## GaAg3Si2 (Cmmm), (110) surface
an ML model of the study of adsorption in HSE06+D4 (starting from r2SCAN's structures) results
energy of adsorption of NH from the D4-corrected HSE06 hybrid functional: -0.03 eV

## HgZn2In4Se9 (C2), (201) surface
ML-RPBE results
hydrogen adsorption energy calculated with the RPBE functional: 0.46 eV

## Pd₄Ni₃ (C2/m), (3 1 2̄)-oriented surface
ML-RPBE results
carbon adsorption energy calculated with the RPBE functional: 2.25 eV

## Mo2RhB2 (Pnnm), (221) surface
ML-BEEF-vdW, on RPBE's structures results
ΔE_OH* (BEEF-vdW): -0.87 eV

## Ni3Ir3Si2 (Pmn21), (010) surface
ML-r2SCAN results
E_ad of H using r²SCAN: -0.73 eV

## Ti8CTe2 (C2/m), (001) surface
ML-RPBE results
chlorine adsorption energy calculated with the RPBE functional: -2.59 eV

## RuTaP (P6̄m2), (101̄1)-oriented surface
an ML model of the study of adsorption in HSE06 (starting from r2SCAN's structures) results
adsorption energy E_ads of CO calculated with the HSE06 hybrid functional: -2.22 eV

## Ag₄Co₃Na₂Se₆ (I2₁2₁2₁), (3 1 2)-oriented surface
an ML model of the study of adsorption in HSE06+D4 (starting from r2SCAN+rVV10's structures) results
ΔE_ads of H (HSE06-D4): 0.33 eV

## BaAu2SnS4 (I222), (001) surface
an ML model of the study of adsorption in HSE06 (starting from r2SCAN+rVV10's structures) results
hydrogen adsorption energy calculated with the HSE06 hybrid functional: 0.76 eV

## MgTaTi3V3 (Cmce), (010) surface
ML-BEEF-vdW, on RPBE's structures results
H adsorption energy (BEEF-vdW): -0.72 eV

## GaNb₃O (Cmcm), (0 0 1)-oriented surface
an ML model of the study of adsorption in HSE06+D4 (starting from r2SCAN's structures) results
ΔE_ads of O (HSE06-D4): -2.26 eV

## Ge2Ta3Pd4 (P-3m1), (11-20) surface
ML-BEEF-vdW, on RPBE's structures results
ΔE_CO* (BEEF-vdW): -1.89 eV

## LaW2As5 (Pm), (010) surface
ML-RPBE results
nitrogen adsorption energy calculated with the RPBE functional: -0.04 eV

## MgIrSb4 (Cm), (31-1) surface
an ML model of the study of adsorption in HSE06+D4 (starting from r2SCAN's structures) results
energy of adsorption of OH from the D4-corrected HSE06 hybrid functional: -0.63 eV

## Zr₅O₂ (C2/c), (1 0 1)-oriented surface
ML-RPBE results
nitrogen adsorption energy calculated with the RPBE functional: -3.04 eV

## MnCr₄V₅ (P4/mmm), (1 0 2)-oriented surface
ML-BEEF-vdW, on RPBE's structures results
H adsorption energy (BEEF-vdW): -0.78 eV